Surrogate-model predictions

At the ML-HSE06 level, the Mg_Al-Ge_Al complex in theta-aluminum oxide (remark: shallow levels aren't counted) shows a transition level above valence band (0/-2) of 5.67 eV.